Estimated by a model fitted to DFT

Pnma PtGe(011) on P42/mbc PdSe(100) by ML-estimated r2SCAN+rVV10 (remark: this method failed a lab check: work of separation) -> ideal work of separation 1.6 J/m^2
BaTe<sub>3</sub> (101) grown on RbHoO<sub>2</sub> (0001) by ML-estimated r2SCAN+rVV10 -> ideal work of separation 0.44 J/m^2